Surrogate-model predictions (not simulated directly).

melt-quenched amorphous Se<sub>72</sub>Si<sub>16</sub>Te<sub>12</sub> by ML-r2SCAN+D3 (remark: a learned potential made the glass) -> E<sub>form</sub> -0.14 eV per atom
melt-quenched amorphous Si<sub>0.78</sub>Ta<sub>0.12</sub>Ti<sub>0.1</sub>O<sub>x</sub>N<sub>y</sub> (N/(N+O) = 0.4) by ML-r2SCAN (remark: a learned potential made the glass) -> E<sub>form</sub> -2.09 eV per atom
amorphous Ga23Sb15Se62 by ML-r2SCAN+D3 (remark: a learned potential made the glass) -> E<sub>form</sub> -0.42 eV per atom
melt-quenched amorphous Ge<sub>13</sub>Se<sub>87</sub> by ML-r2SCAN+D3 (remark: a learned potential made the glass) -> E<sub>form</sub> -0.02 eV per atom